Machine-learning estimates for materials that may not exist (not simulated directly).

Q: What does ML-r2SCAN meta-GGA give for KAsO3 (Pma2) (remark: without LO-TO splitting)?
A: The highest Γ-point phonon frequency is 969 cm^-1.

Q: What does ML-r2SCAN+U+rVV10 give for CrBiF₁₀ (#14) (remark: without LO-TO splitting)?
A: The highest Γ-point phonon frequency is 762 cm^-1.

Q: What does ML-PBEsol+U give for CaLa₂RuO₆ (#14) (remark: without LO-TO splitting)?
A: The highest Γ-point phonon frequency is 655 cm^-1.

Q: What does ML-r2SCAN+U give for Al₄V₂O₉ (#165) (remark: without LO-TO splitting)?
A: The highest Γ-point phonon frequency is 783 cm^-1.

Task: estimate the ML-r2SCAN+U result for MgCoSiO₄ olivine (remark: without LO-TO splitting).
Answer: highest Γ-point phonon frequency 988 cm^-1

Q: What does ML-r2SCAN meta-GGA give for CuSbS (#2) (remark: without LO-TO splitting)?
A: The highest Γ-point phonon frequency is 334 cm^-1.

Q: What does ML-r2SCAN meta-GGA give for Ti3BeAg12S13 (I-42m) (remark: without LO-TO splitting)?
A: The highest Γ-point phonon frequency is 479 cm^-1.

Q: What does ML-HSE06 hybrid DFT give for Ba3Mo2O9 (C2/c) (remark: without LO-TO splitting)?
A: The highest Γ-point phonon frequency is 882 cm^-1.